1. (1-10)-oriented triclinic SmWN$_3$ surface (space group P1): ML-r²SCAN surface energy σ 1.5 J/m2